These calculated values have been blurred a little, so none is exact

formula & space group & case & functional & remark & result \\
\hline
HfZrO4 & Pc & Mg-on-Hf substitution adjacent to W occupying one Hf site, an ordered alloy & approximate HSE06 & some electrons of Mg_Hf–W_Hf(-5) may be the host's own; Mg_Hf–W_Hf(-5) may not be converged; some electrons of W_Hf(-3) may be the host's own & reaction energy gain for Mg_Hf(-2) + W_Hf(-3) → Mg_Hf–W_Hf(-5) -0.83 eV \\
sapphire (Al2O3) & - & nearest-neighbor pair of Y at an Al site and a Ti atom occupying an Al site & approximate HSE06 & - & (-1/-2) level measured from the valence band maximum 7.79 eV \\
wurtzite AlN & P63mc & C_N-V_Al pair & approximate HSE06 & C_N–v_Al(-4) may not be converged; C_N–v_Al can rearrange into a lower defect; v_Al can rearrange into a lower defect & fixed-charge binding energy for C_N(-1) + v_Al(-3) → C_N–v_Al(-4) -1.8 eV \\
wurtzite GaN & - & Sn-on-Ga substitution and the N interstitial on neighbouring sites & approximate HSE06 & - & ε(+1/0) referenced to the valence band edge 1.74 eV \\
rock-salt MgO & - & Cl atom at an interstitial site [-1] & approximate r2SCAN & - & migration barrier (in all three dimensions) 0.96 eV \\
HfSiO4 & I41/amd & substitutional phosphorus on the silicon sublattice beside phosphorus on the silicon site & approximate HSE06 & some electrons of P_Si–P_Si(-4) may be the host's own; P_Si–P_Si(-4) may not be converged; some electrons of P_Si–P_Si(-6) may be the host's own; P_Si–P_Si(-6) may not be converged; the host may rearrange around P_Si–P_Si(-6) & depth of the -4/-6 level below the CBM 0.44 eV \\
BeO & - & -3 state of interstitial N, wurtzite & approximate r2SCAN & - & activation energy for migration (in all three dimensions) 3.78 eV \\
diamond (C) & - & S at a site normally held by C paired with one Ge atom in place of a host C atom at nearest-neighbour distance & approximate HSE06 & - & binding energy (positive if they attract) (Ge_C(0) + S_C(+1) → Ge_C–S_C(+1)) -1.08 eV \\
zinc-blende GaAs & F-43m & complex of In at a Ga site and a Si atom occupying an As site & approximate HSE06 & In_Ga–Si_As(0) may not be converged & binding energy associated with In_Ga(0) + Si_As(-1) + h⁺ → In_Ga–Si_As(0) 0.45 eV \\
silicon & - & Au on Si's site next to In on Si's site & approximate HSE06 & - & +1/0 thermodynamic level (from VBM) 0.82 eV \\
monoclinic HfO2 & P21/c & S on O's site next to Sr on Hf's site & approximate HSE06 & S_O–Sr_Hf(+4) may not be converged; S_O(+8) may not be converged; the host may rearrange around Sr_Hf(+2) & binding energy for E_F pinned at the host's own trapped hole's level 0.18 eV \\
α-quartz SiO2 & - & nearest-neighbour configuration of an extra Cu atom between lattice sites and the Mg-on-Si substitution & approximate HSE06 & Mg_Si–Cu_i(0) can rearrange into a lower defect; Mg_Si–Cu_i can rearrange into a lower defect & Fermi-level-dependent binding energy at mid-gap 3.36 eV \\
monoclinic ZrO2 & - & first-neighbour pair formed by Nb occupying one Zr site and Mg on the Zr sublattice & approximate HSE06 & - & binding energy in the neutral charge state 2.71 eV \\
ZnTe & F-43m & In_int carrying total charge +1, zinc-blende & approximate HSE06 & The lowest form's or the saddle's largest moves, in the smaller cell and then in HSE06, add up to over 0.8 Å, so HSE06's value is less sure & migration barrier (in all three dimensions) 0.63 eV \\
zinc-blende GaP & - & Zn occupying one Ga site next to Mg on the Ga sublattice & approximate HSE06 & - & equilibrium binding energy at mid-gap -0.69 eV \\
zinc-blende InP & F-43m & vacancy on the In sublattice as a nearest neighbour of substitutional P on the In site & approximate HSE06 & P_In–v_In can rearrange into a lower defect; v_In can rearrange into a lower defect & binding energy (positive if they attract) (P_In(+2) + v_In(-3) → P_In–v_In(-1)) 1.85 eV \\
4H-SiC & No. 186 & complex of Si-site vanadium and C-site S & approximate DFT-HSE06 & - & Eb (neutral pair from neutral constituents, energy cost of separating the pair) 1.98 eV \\
beta-Ga2O3 & - & Zn on Ga's site next to a vacancy of O & approximate HSE06 & - & +1/-1 thermodynamic level (from VBM) 2.86 eV \\
CuAu-I ordered InGaAs2 & P-4m2 & Ga monovacancy with Si at a site normally held by In as its nearest neighbour, an ordered alloy & approximate HSE06 & Si_In–v_Ga(0) may not be converged; Si_In–v_Ga can rearrange into a lower defect; v_Ga can rearrange into a lower defect & binding energy (positive if they attract) (between neutral defects) 0.64 eV \\
In2O3 & - & vacancy-assisted Sc on In sites (with V_In) carrying total charge -3, bixbyite & approximate r2SCAN & - & long-range migration barrier (in all three dimensions) 1.87 eV \\
A-type La2O3 & - & Sr replacing a La atom beside a F atom occupying an O site & approximate HSE06 & - & binding energy for E_F pinned at mid-gap 0.34 eV \\
InGaZnO4 & P2/m & vacancy on the In sublattice with a vacancy left by a missing O atom as its nearest neighbour, an ordered alloy & approximate HSE06 & the host may rearrange around v_In–v_O(+2); a lower state of v_In–v_O(+2) may be missing; the host may rearrange around v_In(0) & Fermi-level-dependent binding energy at the valence band's top 0.98 eV \\
orthorhombic Si2N2O & - & Cl_i^+1 & approximate r2SCAN & - & migration barrier (along [0 0 1]) 0.71 eV \\
alpha-quartz GeO2 & - & F on O's site next to N on O's site & approximate HSE06 & F_O–N_O(+1) has rearranged away from the named sites; F_O–N_O(0) has rearranged away from the named sites & +1/0 thermodynamic level below the CBM 4.19 eV \\
α-Ge & - & Ga on Ge's site next to S on Ge's site & approximate HSE06 & - & thermodynamic +1/0 level above the valence band 1.02 eV \\
h-BN & P63/mmc & substitutional O on the N sublattice beside a Mg_B substitution & approximate HSE06 & - & charge-neutral pair binding energy 6.11 eV \\
wurtzite ZnO & - & Mg-on-Zn substitution paired with a vacant Zn site at nearest-neighbour distance & approximate HSE06 & - & complex binding energy for total charge -1 0.04 eV \\
SnO2 & P42/mnm & interstitially diffusing Br in the -1 charge state, rutile & approximate r2SCAN & In r2SCAN a form with the displaced host atom further from the guest, or the host further rearranged, lies up to 0.5 eV below the lowest compact form & kinetic barrier to long-range diffusion (along [0 0 1]) 0.18 eV \\